Estimated by a model fitted to DFT

Within surrogate r2SCAN+rVV10, CuZn(110) on top of SnO(001) (remark: this method failed a lab check: a work of adhesion's change between two substrates) is found to have an interface separation energy of 0.81 J/m².